Estimates for ideal, clean interfaces

| formula | theory | remark | W_sep [J m-2] |
|---|---|---|---|
| K2O(111) [Fm-3m] on a Sb2Se3(100) [Pnma] substrate | ML-estimated r²SCAN+rVV10 | - | 0.29 |
| Fd-3m TiW(100) [bcc (100)] on Pm-3m Ti3AlN(100) | ML-estimated r²SCAN+rVV10 | - | 3.34 |
| PtSi(101) [Pnma] on a CaGa4O7(110) [C2/c] substrate | ML-estimated r²SCAN+rVV10 | this method failed a lab check: work of separation | 1.63 |
| LaInO3(100) [Pnma] on a CdSnP2(110) [I-42d] substrate | ML-estimated r²SCAN+rVV10 | - | 1.23 |